According to ML-r2SCAN, an ordered Ba0.5Sr0.5AsO3(02-21) slab (R3) has a surface energy of 0.39 J/m2.
According to ML-r2SCAN+D4, a Sc(10-13) slab (P6_3/mmc) has a surface energy of 1.41 J/m2.